Predictions of a model fitted to DFT for real and hypothetical materials (not simulated directly).

## C18H36Br8O8Se2 (P-1)
ML-r²SCAN + spin-orbit coupling results
valence spin splitting: 0.00 meV